{"compound": "Ca3Cd3PtAu", "space_group": "Pbcn, orthorhombic", "method": "ML-r²SCAN", "stiffness coefficient c66 [GPa]": 25.2}
{"compound": "Ta2CoSr", "space_group": "P4/mmm", "method": "ML-r²SCAN", "transverse acoustic velocity [km s⁻¹]": 2.03}
{"compound": "Mg3Ag4Ga", "space_group": "I4/mmm, tetragonal", "method": "ML-r²SCAN", "interband part of Im ε(ω) at a photon energy of 1.5 eV": 12.5}
{"compound": "La5Sc4Pt4", "space_group": "I-4, tetragonal", "method": "ML-r²SCAN", "interband part of Im ε(ω) at a photon energy of 0.75 eV": 46.9}
{"compound": "Cs2TcBr5F", "space_group": "I4mm, tetragonal", "method": "ML-r2SCAN+rVV10", "energy distance from the lowest conduction band to the next [eV]": 0.11}
{"compound": "Cu2CdSiTeS3", "space_group": "Pmn21, orthorhombic", "system": "at 300 K", "method": "ML-r²SCAN", "median group velocity of heat-carrying phonons [km s⁻¹]": 2.16}
{"compound": "TiNbWZn", "space_group": "P4mm", "method": "ML-r²SCAN", "ε1 at 633 nm": 3.4}
{"compound": "Sr3HfGe2O9", "space_group": "P-3m1, trigonal", "system": "(10-12) surface plane, from the bulk band edges", "method": "ML-HSE06", "electron affinity χ [eV]": 2.50}